{"compound": "silver aluminum oxide (AgAl3O6)", "space_group": "P-1", "method": "ML-HSE06", "estimated band gap E_g [eV]": 2.42}
{"compound": "CuAl(001)/LiCl(100) interface", "method": "ML-r2SCAN+rVV10 with HSE06 band edges", "remark": "this method failed a lab check", "barrier height Φ_Bn [eV]": 3.49}
{"compound": "cesium indium oxide (CsIn3O5)", "space_group": "Pnma", "method": "ML-G0W0 with spin-orbit coupling", "estimated band gap E_g [eV]": 3.49}
{"compound": "film of YScO3(110) on KBr(100)", "method": "ML-r2SCAN+rVV10 with HSE06 band edges", "E_v(film) - E_v(substrate) [eV]": 0.66}
{"compound": "ordered Cd0.8Hg0.2Se", "space_group": "R3m", "method": "ML-r2SCAN", "r2SCAN-calculated ε_inf": 7.81}
{"compound": "Mn7Ni9 intermetallic", "space_group": "I4/mmm", "system": "(101) slab", "method": "ML-r2SCAN", "γ_surf [J/m^2]": 2.30}
{"compound": "Rb2TaI2Br4", "space_group": "Pmm2", "method": "ML-r2SCAN+rVV10", "estimated band gap E_g [eV]": 0.36}
{"compound": "chromium tantalum sulfide (CrTaS4)", "space_group": "P2/m", "system": "(001) slab", "method": "ML-r2SCAN+rVV10", "γ_surf [J/m^2]": 0.16}
{"compound": "Nd2Gd2Y2PtRhO2", "space_group": "P3m1", "method": "ML-r2SCAN", "remark": "4f levels left out", "estimated band gap E_g [eV]": 0.00}
{"compound": "Sc4Au3Rh intermetallic", "space_group": "Pmmm", "method": "ML-r2SCAN", "estimated band gap E_g [eV]": 0.00}
{"compound": "Ca6In3Fe2Ni33 intermetallic", "space_group": "R-3m", "method": "ML-r2SCAN", "plasma frequency [eV]": 2.87}
{"compound": "magnesium tantalum tungsten oxide (Mg2TaWO6)", "space_group": "R3", "system": "W and Ta on each other's sites, charge: 0", "method": "ML-r2SCAN+U", "formation energy of a close antisite pair [eV]": 0.13}
{"compound": "C16H15NO2", "space_group": "P1", "method": "ML-r2SCAN+rVV10", "hole effective mass [m_0]": 9.5}
{"compound": "SrMgAsH", "space_group": "P3m1", "method": "ML-r2SCAN", "hole effective mass [m_0]": 0.81}
{"compound": "Sr2NI(10-14) with a SrF2(110) overlayer", "method": "ML-r2SCAN+rVV10", "remark": "this method failed a lab check", "ideal work of separation (W_sep) [J/m^2]": 0.68}
{"compound": "non-crystalline titanium zirconium oxide (Zr/(Ti+Zr) = 0.31)", "method": "ML-r2SCAN+rVV10", "remark": "a learned potential made the glass", "dens. [g cm⁻³]": 4.47}
{"compound": "NiFe2Si2O8", "space_group": "P21/c", "method": "ML-r2SCAN+U", "bulk elastic modulus [GPa]": 129}
{"compound": "non-crystalline Si–S (23 at.% Si and 77 at.% S)", "method": "ML-r2SCAN+D3", "remark": "a learned potential made the glass", "ΔE_form [eV atom⁻¹]": -0.43}
{"compound": "monolayer GeSe in contact with Re(10-10)", "method": "ML-r2SCAN+rVV10", "rigid work of separation [J/m^2]": 3.87}
{"compound": "Ti3Au on In2AsP(001)", "method": "ML-r2SCAN with HSE06 band edges", "remark": "this method failed a lab check", "barrier height Φ_Bn [eV]": -0.05}
{"compound": "non-crystalline AlSnBOx (Al:Sn:B = 65:29:6)", "method": "ML-r2SCAN", "remark": "a learned potential made the glass", "zero-frequency dielectric constant": 10.4}
{"compound": "titanium tin oxide (TiSnO4)", "space_group": "I41/amd", "method": "ML-r2SCAN", "m_e* [m_0]": 1.08}
{"compound": "NbZnInGa2O8", "space_group": "P21212", "method": "ML-r2SCAN", "G-modulus [GPa]": 76}
{"compound": "Cs2Sr2Ca2NpNb4O18", "space_group": "P1", "method": "ML-r2SCAN", "estimated band gap E_g [eV]": 1.72}